Machine-learning estimates, not calculations

Calculations on one Na atom in an interstitial position adjacent to Cd substituting for C in diamond (C) with ML-estimated HSE06 yield a fixed-charge binding energy (q = 0) of 2.44 eV. Calculations on a N_i interstitial beside an extra, interstitial Li atom in monoclinic HfO2 in P21/c with ML-HSE06 yield a binding energy of the pair in charge state 0 of 0.64 eV. Calculations on a vacant O site directly beside an extra Li atom between lattice sites in α-quartz SiO2 with ML-estimated HSE06 yield a reaction energy gain for v_O(0) + Li_i(-1) → v_O–Li_i(-1) of 0.88 eV. Calculations on Ag substituting for Ga as a nearest neighbour of a single Mn interstitial in zinc-blende GaAs with surrogate HSE06 yield a binding energy of the pair in charge state 0 of 1.3 eV. Calculations on one N atom in place of a host O atom and F occupying one O site on neighbouring sites in wurtzite ZnO in P63mc with estimated HSE06 yield a binding energy associated with F_O(+1) + N_O(0) → F_O–N_O(+1) of 0.09 eV. With ML-estimated HSE06, we obtain for interstitial Mn next to interstitial Na in zinc-blende BN a charge-conserving binding energy for Mn_i(+1) + Na_i(+1) → Mn_i–Na_i(+2) of -0.2 eV. Calculations on an interstitial O atom with the As-on-Ga substitution as its nearest neighbour in β-Ga2O3 with ML-HSE06 yield a binding energy evaluated at mid-gap of 0.11 eV. Calculations on an interstitial O atom immediately neighbouring one F atom in an interstitial position in zinc-blende SiGe in F-43m (an ordered alloy) with ML-estimated HSE06 yield a pair binding energy for a Fermi level at the conduction band's bottom of 0.48 eV. Calculations on a single Nb atom replacing Y with an interstitial O atom as its nearest neighbour in bixbyite Y2O3 with estimated HSE06 yield a binding energy, neutral complex from neutral partners of 5.04 eV. Calculations on a complex of substitutional lithium on the gallium sublattice and a C_i interstitial in alpha-GaN with ML-HSE06 yield a binding energy (positive if they attract) (Li_Ga(-2) + C_i(+1) → Li_Ga–C_i(-1)) of 2.36 eV. Calculations on the Al_In-H_i pair in zinc-blende InP with ML-predicted HSE06 yield a binding energy evaluated at the conduction band's bottom of 0.21 eV. Calculations on a nearest-neighbor pair of a Zr_Al substitution and Li on the Al site in alpha-Al2O3 with ML-HSE06 yield a binding energy (attraction positive) for Li_Al(-1) + Zr_Al(+1) → Li_Al–Zr_Al(0) of 0.95 eV.